Approximate values: calculated results with some random noise added.

For reference, the approximate HSE06 pair binding energy (neutral defects, energy released on pairing) for a beryllium atom occupying a gallium lattice site next to a zinc atom occupying a gallium lattice site in zinc-blende GaAs (F$\bar{4}$3m, no. 216) is about 0.0 eV.
When the NiSi$_2$/H-terminated diamond(111) interface (remark: this method failed its lab check) is treated with approximate r2SCAN with HSE06 band edges, the electron Schottky barrier is 5.07 eV.
Using approximate r2SCAN, we find that the energy of segregation to the interface from within In$_{0.5}$Ga$_{0.5}$As for interstitial F at the In$_{0.5}$Ga$_{0.5}$As/InP(001) interface (0.72×10¹⁴ cm⁻²) is -0.27 eV.
The approximate r2SCAN data give the upper limit of the migration energy for three-dimensional diffusion for hydrogen interstitial migration in hexagonal La$_2$O$_3$ (+1 charge state) as about 1.2 eV.
Using approximate r2SCAN+rVV10 with HSE06 band edges, we find that the valence band discontinuity ΔE$_v$ (positive if higher in HfNI) for the MgAl$_2$Se$_4$/HfNI vdW heterojunction (remark: this method failed a lab check: barrier for holes) is 0.2 eV.
Within the approximate r2SCAN approximation, the ε(2-/3-) − E$_v$ for a germanium atom occupying a silicon lattice site next to a silicon vacancy in 4H-SiC (remark: Ge_Si–v_Si can rearrange into a lower defect) takes the value 2.02 eV.
For wurtzite-structured GaN(10$\bar{1}$0) with a Cd(0001) overlayer (remark: this method failed its lab check), approximate r2SCAN+rVV10 gives the ideal work of separation (W$_{sep}$) as about 1.8 J/m2.
At the approximate r2SCAN level, the segregation energy from bulk Ge for S in place of Ge or Si at the interface of Ge on Si0.25Ge0.75(001) (1.59×10¹⁴ per cm²) (remark: the alloy is an ordered stand-in) is -0.2 eV.
Within approximate HSE06, the metastable ε(2-/3-) − E$_v$ for a carbon atom occupying an oxygen lattice site next to an interstitial hydrogen atom in ZrHfO$_4$ (Pc, no. 7, ordered alloy) comes to about 4.0 eV.
At the approximate HSE06 level, the energy of segregation to the interface from within Si$_{0.75}$Ge$_{0.25}$ for interstitial Cl at the Si/Si$_{0.75}$Ge$_{0.25}$(001) interface (1.66×10¹⁴ cm⁻²) (remark: the alloy is an ordered stand-in) is -0.01 eV.
Q: What is the approximate r2SCAN (VASP, unrelaxed, k points: 4) change in electron barrier height (ΔΦ$_B$,n) for S substituting for Si in atomic layer 1 of the interface between amorphous Ti$_{0.50}$Si$_{0.50}$ and Si (site 2, coordinated by 2 Ti and 3 Si, sample 13)? A: about -0.12 eV.
The upper limit of the migration energy for three-dimensional diffusion for S migration by the vacancy mechanism in AlN (P63mc, wurtzite, on N's site, paired with a vacancy of N, charge +2) (remark: The guest and the vacancy have formal charges of one sign, so they may repel, and be kept together only by the definition), according to approximate r2SCAN, is about 4.60 eV.
The short answer is that the approximate r2SCAN (Ansatz, on a learned potential's structure, coarse mesh) segregation energy per defect for a Σ = 13 (510) molybdenum grain boundary with C inserted in cavity 1 and a second C in place of the tightly packed Mo atom is about -1.68 eV.
We consider In_Ge or In_Si at the Ge/Si(111) interface (1.95×10¹⁴ cm⁻²), for which the approximate HSE06 energy on the substitutional site in the interior of Si relative to the main interface site is about 0.42 eV.
